Surrogate-model predictions

estimated r²SCAN+rVV10 gives cubic LaNi₂(100) on hexagonal Ti(101̄1) a work of separation of 3.5 J/m².